# Surrogate-model predictions for real and hypothetical materials (not simulated directly)

ML-r2SCAN run on MgAl₂CeO₆ (#26) finished: predicted direct gap E_g^dir = 1.85 eV
ML-GW (G0W0@r2SCAN) run on Ga₂GeAs₂ (#44) finished: predicted direct gap E_g^dir = 1.16 eV
ML-HSE06 run on SrLuAgTe₂S (#63) finished: predicted direct gap E_g^dir = 1.91 eV
ML-HSEsol run on Ta₂Si₂SnBi₂O₁₄ (#15) finished: predicted direct gap E_g^dir = 4.77 eV
ML-HSE06 run on ordered MgSn₀.₅Si₀.₅P₂ (#7) finished: predicted direct gap E_g^dir = 2.50 eV
ML-HSE06 run on Cs₂CdSnTe₄ (#121) finished: predicted direct gap E_g^dir = 2.02 eV
ML-HSE06 run on SrSbPIrSe₃S₄ (#2) finished: predicted direct gap E_g^dir = 1.66 eV
ML-HSE06 run on LiCaAs (#187) finished: predicted direct gap E_g^dir = 1.64 eV
ML-HSE06 run on Ge₂SiPo (#122) finished: predicted direct gap E_g^dir = 0.68 eV
ML-r2SCAN+rVV10 run on Cs₂KTlBr₆ (#225) finished: predicted direct gap E_g^dir = 1.92 eV
ML-HSE06 run on FrK₃I₄ (#65) finished: predicted direct gap E_g^dir = 4.80 eV
ML-HSE06 run on Al₂CuPtO₆ (#14) finished: predicted direct gap E_g^dir = 3.08 eV
ML-r2SCAN run on Ba₂CuO₂F₂ (#139) finished: predicted direct gap E_g^dir = 1.12 eV
ML-r2SCAN+rVV10 run on C₆H₄Cl₂CrN₂S (#2) finished: predicted direct gap E_g^dir = 1.20 eV
ML-HSE06 run on Si21H17BrFN3O2 (P1) finished: predicted direct gap E_g^dir = 2.51 eV
ML-HSE06 run on SrPrTiH8 (Cc) (remark: 4f levels left out) finished: predicted direct gap E_g^dir = 1.86 eV
ML-r2SCAN run on Sr₅Nb₂V₂In₂O₁₆ (#11) finished: predicted direct gap E_g^dir = 0.71 eV
ML-HSE06 run on Cs₂Zn₂H₃Cl₃ (#9) finished: predicted direct gap E_g^dir = 5.40 eV
ML-r2SCAN+rVV10 run on Zn₄SnSe₅ (#12) finished: predicted direct gap E_g^dir = 1.24 eV
ML-HSE06 run on CaNiO3 (P-1) finished: predicted direct gap E_g^dir = 2.81 eV
ML-GW (G0W0@r2SCAN) run on magnesium chloride (MgCl₂) (#60) finished: predicted direct gap E_g^dir = 8.48 eV
ML-r2SCAN+rVV10 run on ThIn₂Ga₂W₆Se₆S₈ (#148) finished: predicted direct gap E_g^dir = 1.29 eV
ML-r2SCAN+rVV10 run on Ca₄PdO₅ (#87) finished: predicted direct gap E_g^dir = 1.46 eV
ML-r2SCAN+rVV10 run on CsK3RbCaIn2Br9 (P-1) finished: predicted direct gap E_g^dir = 3.56 eV